Estimated by a model fitted to DFT

## GaN, Ag_Ga-Cd_Ga pair
estimated DFT-HSE06 results
binding energy Eb ((Ag_Ga–Cd_Ga)⁻ from Ag_Ga⁰ + Cd_Ga⁻, positive = bound): 0.19 eV